ML-DFT (r2SCAN) gives BaPPt (P2$_1$/c) an elastic constant (C12) of 55 GPa. ML-DFT (r2SCAN) predicts that Sc6InCuAu2S12 (F-43m) has an elastic constant (C12) of 66 GPa. ML-r2SCAN+rVV10 gives C$_{12}$H$_8$Cl$_2$Br$_2$Pb (C2/c) an elastic constant (C12) of 12 GPa. ML-DFT (r2SCAN) gives Ca$_2$Ga$_4$GeZn$_3$ (P$\bar{4}$m2) an elastic constant (C12) of 44 GPa. ML-DFT (r2SCAN) gives AlGa$_8$Mg$_2$Ni$_4$Zn$_3$ (P3m1) an elastic constant (C12) of 72 GPa. ML-DFT (r2SCAN) gives Co$_3$Si$_2$ (P2) an elastic constant (C12) of 153 GPa. ML-r2SCAN+rVV10 predicts that AgCu$_8$Sb$_5$Se$_4$ (P$\bar{3}$m1) has an elastic constant (C12) of 63 GPa. ML-DFT (r2SCAN) gives Al$_4$Ba$_{15}$Ga$_2$In$_2$Sn (I4/mcm) an elastic constant (C12) of 12 GPa. ML-r2SCAN+rVV10 gives C$_{16}$H$_{13}$NO (P$\bar{1}$) an elastic constant (C12) of 8 GPa. ML-DFT (r2SCAN) predicts that F$_8$MgNa$_6$ (Fm$\bar{3}$m) has an elastic constant (C12) of 26 GPa. ML-DFT (r2SCAN) gives Bi$_4$RbSe$_3$ (P4/mmm) an elastic constant (C12) of 33 GPa. ML-DFT (r2SCAN) predicts that BaPd$_2$Pt$_2$SbZr$_2$ (I$\bar{4}$2d) has an elastic constant (C12) of 96 GPa. ML-r2SCAN+U gives Mn$_2$O$_5$W (Immm) an elastic constant (C12) of 85 GPa. ML-DFT (r2SCAN) gives Y4MgAg3 (Im-3m) an elastic constant (C12) of 50 GPa. ML-DFT (r2SCAN) predicts that B$_3$Ca$_8$N$_8$ (C2/m) has an elastic constant (C12) of 48 GPa. ML-DFT (r2SCAN) predicts that Y2N3 (I-43d) has an elastic constant (C12) of 83 GPa. ML-DFT (r2SCAN) gives YAl5V4Ni7Pd5 (I4/mmm) an elastic constant (C12) of 118 GPa. ML-DFT (r2SCAN) predicts that AuNSc$_2$V (P4/mmm) has an elastic constant (C12) of 69 GPa. ML-r2SCAN+U gives F$_6$IrNi (R$\bar{3}$) an elastic constant (C12) of 14 GPa. ML-DFT (r2SCAN) gives CuNi$_4$Rh$_4$ (I4/mmm) an elastic constant (C12) of 110 GPa. ML-DFT (r2SCAN) gives GaSc$_2$W (I4/mmm) an elastic constant (C12) of 89 GPa. ML-DFT (r2SCAN) gives MnNb$_7$S$_5$Se$_{35}$ (R3) an elastic constant (C12) of 11 GPa. ML-DFT (r2SCAN) predicts that Al$_2$Ba$_2$CaCdF$_{14}$ (C2/c) has an elastic constant (C12) of 47 GPa. ML-DFT (r2SCAN) gives C$_3$HfIn$_2$Mg$_2$Ta$_6$ (Cm) an elastic constant (C12) of 81 GPa. ML-DFT (r2SCAN) gives AgAl$_2$Sc (Pnma) an elastic constant (C12) of 59 GPa. ML-DFT (r2SCAN) predicts that AsHf$_4$InN$_2$ (P$\bar{6}$m2) has an elastic constant (C12) of 92 GPa. ML-r2SCAN+rVV10 gives CuC$_{10}$N$_2$H$_8$F$_3$ (I222) an elastic constant (C12) of 13 GPa. ML-DFT (r2SCAN) gives V6WCo (Amm2) an elastic constant (C12) of 151 GPa. ML-DFT (r2SCAN) gives Cu$_2$PdY (Fm$\bar{3}$m) an elastic constant (C12) of 101 GPa. ML-DFT (r2SCAN) predicts that MnPd5Zn4 (P4/mmm) has an elastic constant (C12) of 115 GPa. ML-r2SCAN+U gives O$_{32}$PZr$_{15}$ (P1) an elastic constant (C12) of 143 GPa. ML-DFT (r2SCAN) gives Al$_2$HfSi (I$\bar{4}$m2) an elastic constant (C12) of 99 GPa.